Rough figures, taken from calculations and perturbed at random

silicon, nearest-neighbor pair of selenium in place of one silicon atom and an aluminum atom occupying a silicon site by approximate HSE06 -> binding energy (positive if they attract) (Al_Si(-1) + Se_Si(+1) → Al_Si–Se_Si(0)) 1.27 eV